Estimated by a model fitted to DFT

We ran surrogate r2SCAN+rVV10 on a hexagonal CuAlO₂ (101̄0)/BaSnO₃ (100) junction and found that its work of separation is 1.3 J m-2. We ran surrogate r2SCAN+rVV10 on a Zr₂InN (101̄0)/HfS₂ (0001) junction (remark: this method failed a lab check: work of separation) and found that its work of separation is 1.2 J m-2. When a Fe₂B (101)/Ta₂Si (211) junction is calculated with surrogate r2SCAN+rVV10, the work of separation is 4.4 J m-2. When P63/mcm Zr5Al3C(10-10) on P63/mmc PtSn(10-10) is calculated with surrogate r2SCAN+rVV10, the work of separation is 2.7 J m-2. When a TaB (111)/Sn (101) junction is calculated with surrogate r2SCAN+rVV10, the work of separation is 2.4 J m-2. When a Ti₃Al (0001)/Ba₂CaWO₆ (101) junction is calculated with surrogate r2SCAN+rVV10 (remark: this method failed a lab check: work of separation), the work of separation is 1.6 J m-2. We ran surrogate r2SCAN+rVV10 on a Ti₅Si₃ (101̄0)/rhombohedral LaAlO₃ (112̄0) junction (remark: this method failed a lab check: work of separation) and found that its work of separation is 2.4 J m-2. When a RuO₂ (100)/Mo₃B₂ (201) junction is calculated with surrogate r2SCAN+rVV10, the work of separation is 3.9 J m-2. When P-31m CaSb2O6(10-12) on I4/mmm RbAgO(110) is calculated with surrogate r2SCAN+rVV10, the work of separation is 0.8 J m-2. We ran surrogate r2SCAN+rVV10 on a Pt₂Ge₃ (100)/SrAg₅ (101̄0) junction and found that its work of separation is 2 J m-2. When a KTaO₃ (110)/SiSe₂ (010) junction is calculated with surrogate r2SCAN+rVV10, the work of separation is 0.3 J m-2. We ran surrogate r2SCAN+rVV10 on Pm-3m HfIr3(111) on R-3m SnSb2Te4(0001) (remark: this method failed a lab check: work of separation) and found that its work of separation is 1.9 J m-2. We ran surrogate r2SCAN+rVV10 on P63/mmc Tm(10-11) on Pm-3m PdCu3(110) and found that its work of separation is 3.7 J m-2. We ran surrogate r2SCAN+rVV10 on an Ag (110)/Ag₂BaGeS₄ (110) junction (remark: this method failed a lab check: work of separation) and found that its work of separation is 1.3 J m-2. When an AlB2-type YSi₂ (101̄0)/Rb₂SnCl₆ (110) junction is calculated with surrogate r2SCAN+rVV10 (remark: this method failed a lab check: work of separation), the work of separation is 0.3 J m-2. We ran surrogate r2SCAN+rVV10 on Al (001) bonded to HfO₂ (1̄11) (baddeleyite structure) (remark: this method failed a lab check: a work of adhesion's change between two substrates) and found that its work of separation is 1.2 J m-2. When a Ba₂SnO₄ (001)/CaF₂ (110) junction is calculated with surrogate r2SCAN+rVV10, the work of separation is 0.6 J m-2. When Cmce KO(110) on Pm-3m BaSnO3(110) is calculated with surrogate r2SCAN+rVV10, the work of separation is 0.9 J m-2. We ran surrogate r2SCAN+rVV10 on a MnPt (001)/CaSe (100) junction (remark: this method failed a lab check: work of separation) and found that its work of separation is 1.4 J m-2. We ran surrogate r2SCAN+rVV10 on Fm-3m PbS(110) on P21/m TiS3(10-1) and found that its work of separation is 0.4 J m-2. When a SrSnO₃ (010)/RuS₂ (100) junction is calculated with surrogate r2SCAN+rVV10, the work of separation is 1.2 J m-2. We ran surrogate r2SCAN+rVV10 on P4/nmm InBi(001) on Fd-3m Si(111) (remark: this method failed a lab check: work of separation) and found that its work of separation is 1.2 J m-2. When a Nb (110)/Zr₃O (101̄1) junction is calculated with surrogate r2SCAN+rVV10, the work of separation is 3.3 J m-2. We ran surrogate r2SCAN+rVV10 on a Ta (110)/SrF₂ (111) junction (remark: this method failed a lab check: work of separation) and found that its work of separation is 0.7 J m-2. When a ThIr₅ (101̄0)/CuGaSe₂ (110) junction is calculated with surrogate r2SCAN+rVV10 (remark: this method failed a lab check: work of separation), the work of separation is 2.4 J m-2. We ran surrogate r2SCAN+rVV10 on a CaTi₂O₄ (010)/V₃S (101) junction and found that its work of separation is 2.6 J m-2. We ran surrogate r2SCAN+rVV10 on an AcH₂ (110)/Mg₂GeO₄ (110) junction (remark: this method failed a lab check: work of separation) and found that its work of separation is 2.5 J m-2. We ran surrogate r2SCAN+rVV10 on a Bi₂TeO₆ (010)/InS (100) junction and found that its work of separation is 0.5 J m-2. We ran surrogate r2SCAN+rVV10 on a NdTe (100)/ZrN (100) junction and found that its work of separation is 1.2 J m-2. We ran surrogate r2SCAN+rVV10 on a Ba₄As₂O (001)/Sr₂ZnN₂ (001) junction and found that its work of separation is 0.7 J m-2. We ran surrogate r2SCAN+rVV10 on I4/m Zr5Te4(100) on P-4m2 Si3Ge(112) [diamond structure (110)] (remark: this method failed a lab check: work of separation) and found that its work of separation is 1.4 J m-2. When an Ir₃Si₄ (100)/Y₂Ge₂O₇ (100) junction is calculated with surrogate r2SCAN+rVV10 (remark: this method failed a lab check: work of separation), the work of separation is 1.9 J m-2.